Rough figures, taken from calculations and perturbed at random

approximate HSE06 run on zinc-blende InP, C replacing a P atom next to a P vacancy finished: binding energy (positive if they attract) (Fermi level at the conduction band's bottom) = 0.07 eV
approximate HSE06 run on α-quartz SiO2, Si monovacancy immediately neighbouring the H interstitial finished: position of the +1/0 level above the VBM = 2.63 eV
approximate HSE06 run on 4H-SiC (space group P63mc), nearest-neighbour configuration of an extra O atom between lattice sites and Cl substituting for C finished: energy lowering upon pairing, Cl_C(0) + O_i(0) → Cl_C–O_i(0) = 3 eV
approximate HSE06 run on monoclinic HfO2, W on Hf's site next to a vacancy of O finished: thermodynamic +1/0 level above the valence band = 3.48 eV
approximate HSE06 run on β-Si3N4 (space group P63/m), C_Si-Hf_Si pair (remark: some electrons of C_Si–Hf_Si(-4) may be the host's own; C_Si–Hf_Si(-4) may not be converged) finished: ε(-3/-4) − E_V = 5.07 eV
approximate HSE06 run on Ga2O3, +1 state of Cl(O) diffusing via V(O), β-phase finished: hopping barrier for long-range diffusion (along [0 1 0]) = 3.98 eV
approximate r2SCAN run on SnO, mobile interstitial B, q = +1, tetragonal (remark: r2SCAN's barrier changed by +0.57 eV from the smaller supercell to the larger, so it may not be converged in the cell's size) finished: diffusion barrier (within the (0 0 1) plane) = 0.86 eV
approximate r2SCAN run on BN (space group F-43m), interstitial Pd, q = +2, zinc-blende, unpaired electrons: 2 (remark: If the spin changes on the way, to 0 unpaired electrons, the barrier in r2SCAN could be as low as 2.29 eV; In HSE06 the form with 0 unpaired electrons is 0.10 eV lower, and its own barrier is 2.36 eV) finished: hopping barrier for long-range diffusion (in all three dimensions) = 2.33 eV
approximate HSE06 run on fluorite CaF2, O on the F sublattice with a vacancy on the Ca sublattice as its nearest neighbour (remark: O_F–v_Ca(-3) may not be converged; O_F–v_Ca can rearrange into a lower defect) finished: transition level above valence band (-2/-3) = 6.22 eV
approximate r2SCAN run on YOF (space group R-3m), interstitial Zn atom in the +2 charge state, rhombohedral finished: activation energy for migration (within the (0 0 1) plane) = 2.71 eV
approximate HSE06 run on corundum (Al2O3), C_Al-Hf_Al complex (remark: C_Al–Hf_Al(-3) has rearranged away from the named sites; the host may rearrange around C_Al–Hf_Al(-3); the host may rearrange around C_Al(-3)) finished: complex binding energy, C_Al(-3) + Hf_Al(0) → C_Al–Hf_Al(-3) = 3.04 eV
approximate HSE06 run on rock-salt MgO, complex of Sc substituting for Mg and an empty O lattice site at nearest-neighbour separation finished: fixed-charge binding energy (q = 0) = 0.56 eV
approximate HSE06 run on cuprite (Cu2O), substitutional Cl on the O sublattice next to Cl replacing an O atom finished: -1/-2 thermodynamic level (from VBM) = 2.3 eV
approximate HSE06 run on rutile SnO2 (space group P42/mnm), Zn on Sn's site next to Zn on Sn's site (remark: the host may rearrange around Zn_Sn–Zn_Sn(-2)) finished: charge-conserving binding energy for Zn_Sn(-1) + Zn_Sn(-1) → Zn_Sn–Zn_Sn(-2) = 1.14 eV
approximate HSE06 run on GaP, Au on interstitial sites, q = -1, zinc-blende finished: migration barrier (in all three dimensions) = 1.35 eV
approximate HSE06 run on InGaZnO4 (space group P2/m), F interstitial with the W_In substitutional defect as its nearest neighbour, an ordered alloy (remark: F_i can rearrange into a lower defect) finished: binding energy in the neutral charge state = 3.17 eV
approximate HSE06 run on cubic diamond (C), one Al atom in place of a host C atom next to N occupying one C site finished: ε(0/-1) referenced to the valence band edge = 4.64 eV
approximate HSE06 run on tetragonal SrTiO3 (space group I4/mcm), F at an O site next to a V_Sr vacancy (remark: sensitive to the host's soft mode; the perfect host can distort, which the reference lacks) finished: binding energy at E_F = the conduction band's bottom = -0.01 eV
approximate HSE06 run on anatase TiO2 (space group I41/amd), Y_Ti-Y_Ti pair finished: thermodynamic charge transition level (0/-1) from the valence band = 1.37 eV
approximate HSE06 run on sinoite (Si2N2O), nearest-neighbour configuration of B substituting for Si and O at a site normally held by N finished: (+1/0) level measured from the valence band maximum = 0.53 eV
approximate HSE06 run on wurtzite AlN (space group P63mc), S on N's site next to interstitial N finished: ε(+1/0) referenced to the valence band edge = 1.14 eV
approximate HSE06 run on monoclinic ZrO2, Hf on Zr's site next to N on O's site finished: neutral complex dissociation energy = -0.1 eV
approximate HSE06 run on zinc-blende SiGe (space group F-43m), complex of B on the Si site and a missing Si atom, an ordered alloy (remark: B_Si–v_Si(-3) can rearrange into a lower defect; B_Si–v_Si can rearrange into a lower defect) finished: E(-2/-3) − E_VBM = 1.53 eV
approximate HSE06 run on wurtzite ZnO, Li_Zn substitutional defect and Ag occupying one Zn site on neighbouring sites (remark: Li_Zn probably holds its hole too weakly here) finished: energy released by the reaction Ag_Zn(-1) + Li_Zn(-1) → Ag_Zn–Li_Zn(-2) = -0.76 eV
approximate HSE06 run on hexagonal GeO2, 1NN complex of Si occupying one Ge site with substitutional Si on the Ge site finished: binding energy (positive if they attract) (Fermi level at the host's own trapped hole's level) = -0.13 eV
approximate HSE06 run on bulk 2H-WSe2, nearest-neighbour pair of a vacant W site and O on the Se sublattice finished: equilibrium binding energy at mid-gap = 0.55 eV
approximate HSE06 run on zinc-blende GaSb, first-neighbour pair formed by a vacancy left by a missing Ga atom and an extra H atom between lattice sites finished: -1/-2 level, VBM-referenced = 0.03 eV
approximate r2SCAN run on LaAlO3 (space group R-3c), interstitial As carrying total charge +3, rhombohedral (remark: At the highest saddle the closed shell isn't the lowest electronic state) finished: energy barrier for diffusion (excluding formation) (in all three dimensions) = 1.23 eV
approximate r2SCAN run on ZnTe (space group F-43m), vacancy-assisted Mg on Zn sites (with V_Zn) carrying total charge -2, zinc-blende finished: energy barrier for diffusion (excluding formation) (in all three dimensions) = 1.22 eV
approximate HSE06 run on zinc-blende CdTe, As on Te moving with a neighbouring V_Te, q = +1 finished: activation energy for migration (in all three dimensions) = 1.5 eV
approximate r2SCAN run on zircon, ZrSiO4, +3 state of mobile interstitial B finished: kinetic barrier to long-range diffusion (along [0 0 1]) = 0.53 eV
approximate HSE06 run on hexagonal La2O3 (space group P-3m1), F on the O sublattice adjacent to Sr occupying one La site finished: pair binding energy at total charge 0 = 0.13 eV